Neural-network predictions for materials that may not exist.

When B₁₀Ba₄In₂La₅Rh₁₆(110) (Fdd2) is calculated with ML-DFT (r2SCAN), the isotropic part of the surface stress tensor (positive for tension) is 1.3 N/m. We ran ML-r2SCAN+rVV10 on C₁₁H₁₂N₄Se₈Sc₂ (P1̄) and found that its Debye temp. is 215 K.